- Rh (111)/SrMoO3 (110) interface: ML-r2SCAN+rVV10 (remark: this method failed a lab check) contact angle 101 °
- RhCoGa (space group P-3m1): ML-r2SCAN meta-GGA (remark: probably metallic, and in good metals electrons carry most of the heat) minimum lattice thermal conductivity κ_min 1.1 W/m-K
- Ba2Mn3(TeO3)6 (space group P21/c): ML-r2SCAN+U mean sound velocity vm 2.5 km/s
- MoB12C2 (space group R-3m): ML-r2SCAN meta-GGA rate of change of the band gap with pressure -3 meV/GPa
- CaMg3Sb2Ir14 (space group P-3m1): ML-r2SCAN meta-GGA interband part of Im ε(ω) at a photon energy of 1.25 eV 44
- BaSrNiSb2 (space group C2/m): ML-r2SCAN+rVV10 single-crystal elastic constant C44 25 GPa
- Ni6SnSi (space group P6/mmm): ML-r2SCAN+rVV10 optical absorption per unit volume of a small spherical particle in water between 400 and 700 nm 21 μm²/μm³
- Mg2PdGa3Al4 (space group P-4m2): ML-r2SCAN meta-GGA interband part of Im ε(ω) at a photon energy of 1 eV 32